Neural-network predictions for real and hypothetical materials (not simulated directly)

compound & space group & theory & shear modulus [GPa] \\
\hline
Bi$_2$CaBa$_2$ & Pnma, orthorhombic & ML-DFT-r2SCAN & 11.7 \\
GaPTeS$_3$ & P1, triclinic & ML-r2SCAN+rVV10 & 17.1 \\
Pd$_8$Ni$_{21}$Tl$_{16}$Mn$_3$ & P2/m, monoclinic & ML-DFT-r2SCAN & 34.6 \\
RbMgZnRaScSe5 & Pmn21 & ML-DFT-r2SCAN & 18.8 \\
C7H3AsO4Mg & Pna21 & ML-r2SCAN+rVV10 & 9.6 \\
Ir$_5$Ga$_3$Al$_2$Lu$_2$Ca$_2$ & P$\bar{1}$, triclinic & ML-r2SCAN+rVV10 & 43.3 \\
Ba$_3$Si$_2$Sn$_6$PdRh$_6$ & P23, cubic & ML-DFT-r2SCAN & 34.0 \\
LaMg2Ni9 & R-3m & ML-DFT-r2SCAN & 65 \\
IrSrSiN & P$\bar{3}$1m, trigonal & ML-DFT-r2SCAN & 66 \\
Cs$_2$F$_3$ & Immm, orthorhombic & ML-DFT-r2SCAN & 8.7 \\
TiC & P63/mmc & ML-DFT-r2SCAN & 161 \\
UNi3Ir2 & Amm2 & ML-DFT-r2SCAN & 87 \\
Ga$_4$RhCa$_5$ & P4/mmm, tetragonal & ML-DFT-r2SCAN & 26.5 \\
Mg11Mo6PdRuPt2 & R-3 & ML-DFT-r2SCAN & 53 \\
Mg$_2$TeReN$_4$ & Pm, monoclinic & ML-DFT-r2SCAN & 38.3 \\
Ti$_2$BiO$_6$ & P2$_1$2$_1$2, orthorhombic & ML-r2SCAN+rVV10 & 73 \\
Sn$_2$CaP$_2$ & R$\bar{3}$m, rhombohedral & ML-DFT-r2SCAN & 34.7 \\
Hf4NbSi6 & Cmmm & ML-DFT-r2SCAN & 98 \\
Ti5C4P & C2/m & ML-DFT-r2SCAN & 168 \\
ZnY$_2$BaSe$_4$S & P3$_1$, trigonal & ML-r2SCAN+rVV10 & 32.6 \\
RhSF & P2$_1$/c, monoclinic & ML-DFT-r2SCAN & 43.1 \\
Sr2AlZrS5 & Cmc21 & ML-DFT-r2SCAN & 28.9 \\
Sc8CuC4 & I4/m & ML-DFT-r2SCAN & 42.9 \\
ordered Sr$_{2.5}$Ca$_{0.5}$Co$_3$Au$_4$ & I$\bar{4}$m2, tetragonal & ML-DFT-r2SCAN & 26.4 \\